Estimates, from a fitted model

Columns: ML-estimated band gap E_g [electron volts]; ML-estimated formation enthalpy [eV/atom]
potassium rubidium chromium sulfide K0.85Rb0.15Cr3S5 | 1.21, -1.05
holmium chromium iron oxide HoCr0.48Fe0.52O3 | 1.93, -3.01
CsCd3.2Hg0.8Ga5Se12 | 2.13, -0.76
potassium rubidium tin arsenide K0.06Rb0.94SnAs | 0.60, -0.45
H10CsC6S4 | 3.80, -0.09
lithium silver titanium selenide LiAg3TiSe4 | 1.71, -0.69
Cu1.85Zn0.66Cd0.44Sn0.9Si0.1S4.1 | 1.52, -0.57
tantalum nickel sulfide Ta2NiS6 | 0.56, -0.94